Machine-learning estimates, not calculations

At the ML-estimated HSE06 level, substitutional Si on the Hf site with one Cr atom in an interstitial position as its nearest neighbour in HfZrO4 [Pc] (an ordered alloy) shows an association energy for Si_Hf(0) + Cr_i(+2) → Si_Hf–Cr_i(+2) of 1.46 eV.
At the estimated HSE06 level, the nearest-neighbour configuration of a single Ni atom replacing Hf and Al at a site normally held by Hf in monoclinic HfO2 (remark: shallow levels aren't counted) shows a transition level above valence band (-1/-2) of 1.92 eV.
At the surrogate HSE06 level, the Si-on-Sn substitution and the Sn monovacancy on neighbouring sites in cassiterite (SnO2) shows an association energy for Si_Sn(+1) + v_Sn(0) → Si_Sn–v_Sn(+1) of 1.54 eV.
According to estimated HSE06, one Mo atom in place of a host Si atom and one Zr atom in place of a host Si atom on neighbouring sites in orthorhombic Si2N2O has a binding energy (positive if they attract) (between neutral defects) of 0.3 eV.
At the surrogate HSE06 level, the Ga_Be-Li_Be pair in wurtzite BeO shows a binding energy for Ga_Be(-1) + Li_Be(-1) → Ga_Be–Li_Be(-2) of -0.37 eV.
According to surrogate HSE06, Fe on Ga's site next to Sr on Ga's site in wurtzite GaN (remark: shallow levels aren't counted) has a 0/-1 level relative to the VBM of 0.92 eV.
At the ML-predicted HSE06 level, Zn replacing an Al atom paired with the Al vacancy in θ-Al2O3 shows a complex binding energy, Zn_Al(-1) + v_Al(0) → Zn_Al–v_Al(-1) of 0.11 eV.
According to estimated HSE06, F substituting for As next to a Ga atom occupying an As site in zinc-blende GaAs [F-43m] has an energy lowering upon pairing, F_As(+2) + Ga_As(-2) → F_As–Ga_As(0) of 1.41 eV.
According to surrogate HSE06, Ba on Ga's site next to P on O's site in β-Ga2O3 (remark: shallow levels aren't counted) has a transition level above valence band (+2/0) of 2.51 eV.
At the ML-predicted r2SCAN level, N_P–V_P pair in the +1 charge state in zinc-blende GaP shows a migration barrier of 2.75 eV.
At the estimated HSE06 level, an extra, interstitial Be atom beside Hf on the Al site in wurtzite AlN [P63mc] shows a binding energy (positive if they attract) (Fermi level at the valence band's top) of -1.05 eV.
According to estimated HSE06, In on Mg's site next to Ti on Mg's site in rock-salt MgO has a binding energy (positive if they attract) (In_Mg(+1) + Ti_Mg(+2) → In_Mg–Ti_Mg(+3)) of -0.83 eV.
At the ML-predicted HSE06 level, the O_C-C_i pair in C [Fd-3m] (remark: shallow levels aren't counted) shows a transition level above valence band (+1/0) of 1.33 eV.
At the ML-r2SCAN level, interstitially diffusing P [+1] in In2O3 [Ia-3] (bixbyite) shows a migration barrier of 1.59 eV.
According to surrogate HSE06, a nearest-neighbor pair of hafnium replacing a lanthanum atom and hafnium at a lanthanum site in hexagonal La2O3 has a defect-pair binding energy for Hf_La(-1) + Hf_La(0) → Hf_La–Hf_La(-1) of 0.45 eV.
At the estimated HSE06 level, Al on W's site next to Na on W's site in 2H-WS2 (remark: shallow levels aren't counted) shows a -3/-4 level relative to the VBM of 1.5 eV.
At the surrogate HSE06 level, substitutional N on the O site and substitutional Nb on the Sc site side by side in bixbyite Sc2O3 shows a binding energy of the neutral pair of 2.99 eV.
At the estimated HSE06 level, Re on Ti's site next to interstitial Li in rutile TiO2 shows an equilibrium binding energy at the host's own trapped hole's level of 0.01 eV.
According to ML-estimated HSE06, a scandium atom occupying a silicon site paired with tin on the silicon site in α-quartz SiO2 has a charge-conserving binding energy for Sc_Si(+1) + Sn_Si(0) → Sc_Si–Sn_Si(+1) of 0.39 eV.
At the ML-predicted HSE06 level, the 1NN complex of H at an interstitial site with the Sb_Si substitutional defect in β-Si3N4 [P63/m] shows a pair binding energy at total charge -2 of 0.31 eV.
According to ML-estimated HSE06, the Al_Si-Cl_C complex in 4H-SiC has a binding energy for Al_Si(-1) + Cl_C(+2) → Al_Si–Cl_C(+1) of 1.66 eV.
At the ML-HSE06 level, Be occupying one Zr site directly beside F at a site normally held by O in monoclinic ZrO2 shows a binding energy in the neutral charge state of 4.31 eV.
At the surrogate HSE06 level, a complex of Cu on the Si site and a K interstitial in SiGe, ordered as zinc blende (the real alloy is random) shows a fixed-charge binding energy for Cu_Si(-2) + K_i(+1) → Cu_Si–K_i(-1) of 0.92 eV.
According to estimated HSE06, mobile interstitial Hf [+2] in CaF2 (fluorite-type) has a migration barrier of 2.23 eV.